Machine-learning estimates, not calculations

TiN(100) [Fm-3m]/SrZn₂P₂(0001) [P-3m1] interface by ML-predicted r2SCAN+rVV10 (remark: this method failed a lab check: work of separation) => separation work 0.9 J/m²
ScF₃(110) [Pm-3m]/GeTe(110) [Fm-3m] interface by ML-predicted r2SCAN+rVV10 => separation work 0.4 J/m²
NiS(11-20) [R3m]/Hf₂N₂S(01-11) [P-3m1] interface by ML-predicted r2SCAN+rVV10 (remark: this method failed a lab check: work of separation) => separation work 0.7 J/m²
YH₂(111) [Fm-3m]/Ru₇B₃(0001) [P6₃mc] interface by ML-predicted r2SCAN+rVV10 => separation work 3.6 J/m²
Ni₂Si(101) [Pnma]/BAs(110) [F-43m] interface by ML-predicted r2SCAN+rVV10 (remark: this method failed a lab check: work of separation) => separation work 2.1 J/m²
film of W(110) on orthorhombic perovskite-structured LaInO₃(001) by ML-predicted r2SCAN+rVV10 (remark: this method failed a lab check: a work of adhesion's change between two substrates) => ideal work of separation (W_sep) 2.8 J/m²
Fm-3m NbC(100) on Fm-3m Ac(110) by ML-predicted r2SCAN+rVV10 => separation work 1.7 J/m²
V₂MoO₈(010) [Cmm2]/Rb₂S(110) [Fm-3m] interface by ML-predicted r2SCAN+rVV10 => separation work 0.8 J/m²
Sr₂Ta₂O₇(010) [Cmcm]/LaInO₃(001) [Pnma] interface by ML-predicted r2SCAN+rVV10 => separation work 1.3 J/m²
Fd-3m YIr2(100) on P4/mmm TiAl(110) by ML-predicted r2SCAN+rVV10 => separation work 4.1 J/m²
Fm-3m Pd(111) on Fdd2 PtF4(010) by ML-predicted r2SCAN+rVV10 (remark: this method failed a lab check: work of separation) => separation work 1.4 J/m²
Ni₅Ge₃(100) [C2]/Mg₂Sn(110) [Fm-3m] interface by ML-predicted r2SCAN+rVV10 (remark: this method failed a lab check: work of separation) => separation work 2.2 J/m²